Machine-learning estimates, not calculations

1. 4H-SiC, Li at an interstitial site next to interstitial N: estimated HSE06 energy gain upon Li_i(+1) + N_i(-1) → Li_i–N_i(0) 1.93 eV
2. α-Al2O3, C replacing an Al atom next to Mo at an Al site: ML-predicted HSE06 binding energy for C_Al(-3) + Mo_Al(0) → C_Al–Mo_Al(-3) 2.17 eV
3. polar orthorhombic HfO2, Re_Hf substitutional defect in the first coordination shell of one Cu atom in an interstitial position: ML-estimated HSE06 charge-neutral pair binding energy 1.53 eV
4. monoclinic ZrO2, complex of tantalum at a zirconium site and a tellurium atom occupying an oxygen site: ML-HSE06 defect-pair binding energy for Ta_Zr(0) + Te_O(-2) → Ta_Zr–Te_O(-2) 0.82 eV